Values estimated by a neural network for materials that may not exist:

Q: What does ML-r²SCAN with HSE06 band edges give for a nitrogen-on-oxygen substitution in monoclinic TaLi₅O₅ in C2/m, monoclinic (at the defect's most favorable μ limit) (remark: further charges may be stable)?
A: The ΔHf (EF = E_VBM + Eg/2) is 1.02 eV.